Please note that all values here are machine-learned estimates of the indicated method's results, not actual calculations or measurements. Some random noise has been added.

Question: For ReO3(110) (rhenium trioxide structure) covered first with 1.0e15 Mn atoms per square centimetre and then with Au(111) (remark: this method has passed no lab check, and failed one on pairs that react), what is the work of adhesion (energy per area to part the interface into relaxed surfaces, leaving the impurity where the energy is lower) in estimated r2SCAN+rVV10? Answer: about 2.1 J/m².
The table lists the estimated HSE06 binding energy (drop in energy from two distant neutral defects to one neutral pair) for substitutional Ni adjacent to a vacant lattice site in Ge as about 1.08 eV.
According to estimated r2SCAN+rVV10, the film-substrate work of separation (including relaxation, with the impurity remaining on the surface where it is more stable) for Fe(110)/CaO(001) (rock salt structure) with Al at a dose of 8.8e14 cm^-2 between film and substrate (remark: this method failed a lab check: a work of adhesion's change between two substrates) equals 1.1 J/m2.
Estimated neutral-pair binding energy (positive when the pair is more stable than its separate neutral parts) for one Nb atom in an interstitial position immediately neighbouring Nb at a site normally held by Si in hafnon, HfSiO4 (estimated HSE06): 1.57 eV.
Estimated r2SCAN | Au(111) bonded to rutile-type SnO2(101) with 1.1e15 atoms/cm² of B in between (remark: not checked against measurements) | work of separation (relaxed separated slabs minus the joined interface, per unit area, with the impurity on its preferred side) | 1.0 J/m²
With exchange and correlation described by estimated r2SCAN, the relaxed film-substrate work of separation for Be(0001) bonded to B-ended TaB2(0001) (aluminium diboride structure) with 5.2 atoms/nm² of Ti in between (remark: not checked against measurements) is 2.1 J/m².
Note on a vacancy decorated with two Be and one S on adjacent substitutional sites in Si (remark: all defects neutral): cumulative binding energy with estimated HSE06 is 5.9 eV.
The table lists the estimated HSE06 pair binding energy (neutral charge states, negative if unbound) for an extra Nb atom between lattice sites immediately neighbouring Cu occupying one Sc site in Sc2O3 (Ia-3) as about 6.9 eV.
The estimated HSE06 data give the complex binding energy (sum of the two neutral formation energies minus that of the neutral pair) for a pair of adjacent defects in rutile GeO2 comprising the Fe-on-Ge substitution and the C_Ge substitutional defect as 0.97 eV.
Property: defect-pair binding energy (all species neutral, positive for attraction); system: a defect pair in ZnTe with the Zr_Zn substitutional defect next to Ru at an interstitial site; estimated HSE06 value: 3.0 eV.
Based on estimated r2SCAN, the work of separation after relaxation for an interface holding O at a coverage of 0.20 ML between Ag(001) and rock salt-type TiN(001) (remark: not checked against measurements) is estimated at 0.5 J/m2.
Note on a single Pd interstitial in the interfacial region of ScRh (relaxed from COD 2310892)/SiGe(110) (remark: an idealized interface): segregation energy (energy change on moving the dopant from inside the semiconductor to its most stable interface site) with estimated r2SCAN is -1.18 eV.
The binding energy (cost of moving the two defects far apart, all species neutral) obtained with estimated HSE06 for the nearest-neighbour configuration of an interstitial Ru atom and an extra N atom between lattice sites in Si (Fd-3m) is 1.7 eV.
Note that the estimated HSE06 defect binding energy (pair and separate parts all uncharged, positive means bound) for the nearest-neighbour pair of interstitial Cl and Sn at a site normally held by La in La2O3 is about 3.41 eV.
The estimated HSE06 functional places the pair dissociation energy (energy needed to split the neutral pair into isolated neutral defects) for interstitial N directly beside Ta on a host lattice site in Ge (Fd-3m) at 3.0 eV.
Q: What is the estimated r2SCAN+rVV10 impurity-modified work of separation for Mo(110) on Na2O(111) (antifluorite structure) with an amount of Cr equivalent to 1/4 ML trapped beneath the film (remark: this method failed a lab check: a work of adhesion's change between two substrates)? A: 1.6 J/m².
Turning to an interface between amorphous Al2O3 and Si(001) containing the B_Si substitutional defect (remark: an idealized interface; a learned potential made the glass), the estimated r2SCAN dopant segregation energy amounts to -0.40 eV.
We consider substitutional As on the Ge site sitting between the Au (fcc) film and the Ge(111) surface (remark: an idealized interface), for which the estimated r2SCAN minimum segregation energy (interface minus semiconductor interior, at the most favourable site) is -0.9 eV.
